ML-r2SCAN+rVV10 with HSE06 band edges predicts that a film of β-W (100) on trigonal GeO2 (10-11) (remark: this method failed a lab check) has an electron barrier of 0.55 eV.

ML-r2SCAN+rVV10 with HSE06 band edges predicts that a film of AlB2-type YSi2 (10-10) on CaZrO3 (010) (remark: this method failed a lab check) has an electron barrier of 1.77 eV.

ML-r2SCAN+rVV10 with HSE06 band edges gives a film of HfSi (001) on SiO2 (100) [P41212] (remark: this method failed a lab check) an electron barrier of 3.13 eV.

ML-r2SCAN+rVV10 with HSE06 band edges predicts that a film of TiB (101) on HfS2 (0001) (remark: this method failed a lab check) has an electron barrier of 0.22 eV.

ML-r2SCAN+rVV10 with HSE06 band edges gives P63/mmc PtSb(10-11) on P-62m SrP(10-10) (remark: this method failed a lab check) an electron barrier of 0.59 eV.

ML-r2SCAN+rVV10 with HSE06 band edges gives a film of Au (100) on tetragonal GeO2 (110) (remark: this method failed a lab check) an electron barrier of 0.25 eV.

ML-r2SCAN+rVV10 with HSE06 band edges gives a film of Co2MnSi (110) on ScAuSn (110) (remark: this method failed a lab check) an electron barrier of 0.17 eV.

ML-r2SCAN+rVV10 with HSE06 band edges gives a film of YP (100) on Bi2Te3 (0001) (remark: this method failed a lab check) an electron barrier of -0.69 eV.

ML-r2SCAN+rVV10 with HSE06 band edges gives a film of IrO2 (100) on ZnSe2 (100) (remark: this method failed a lab check) an electron barrier of 1.44 eV.

ML-r2SCAN+rVV10 with HSE06 band edges predicts that a film of NiSi (011) on ZnGa2O4 (100) (remark: this method failed a lab check) has an electron barrier of 0.59 eV.

ML-r2SCAN+rVV10 with HSE06 band edges gives Pnma PtSi(100) on P213 RuGe(100) (remark: this method failed a lab check) an electron barrier of 0.34 eV.

ML-r2SCAN+rVV10 with HSE06 band edges predicts that a film of Pt (111) on PbSe (100) (remark: this method failed a lab check) has an electron barrier of -0.02 eV.

ML-r2SCAN+rVV10 with HSE06 band edges gives a film of LaRh (010) on CdBr2 (0001) [4H polytype] (remark: this method failed a lab check) an electron barrier of 0.05 eV.

ML-r2SCAN+rVV10 with HSE06 band edges predicts that a film of Ni (110) on La2Zr2O7 (110) (remark: this method failed a lab check) has an electron barrier of 1.92 eV.

ML-r2SCAN+rVV10 with HSE06 band edges gives a film of PdSb2 (100) on InGaSb2 (100) [zincblende (110)] (remark: this method failed a lab check) an electron barrier of 0.14 eV.

ML-r2SCAN+rVV10 with HSE06 band edges predicts that a film of SrNbO3 (100) on cubic C (111) (remark: this method failed a lab check) has an electron barrier of 4.13 eV.